ML-r²SCAN+U predicts that orthorhombic Sr3GeV2O9 in Amm2, orthorhombic has an electron band mass of 1.6 m_0. ML-r²SCAN+rVV10 predicts that orthorhombic LiScHgI2Cl3 in C222_1, orthorhombic has an electron band mass of 4 m_0. ML-r²SCAN+U gives monoclinic CrF3·2H2O in P2_1/c, monoclinic an electron band mass of 6 m_0. ML-r²SCAN gives Ba2PdH4 in I4/mmm an electron band mass of 0.6 m_0. ML-r²SCAN gives LiY2NbO6 in P-1 an electron band mass of 4 m_0. ML-r²SCAN+rVV10 gives monoclinic C11H12F3BaO2 in P2_1, monoclinic an electron band mass of 7 m_0. ML-r²SCAN+rVV10 gives tetragonal Rb2MnI2Cl2 in I4/mmm, tetragonal an electron band mass of 1.5 m_0. ML-r²SCAN+rVV10 predicts that monoclinic Er3NSe3 in C2/m, monoclinic has an electron band mass of 0.7 m_0.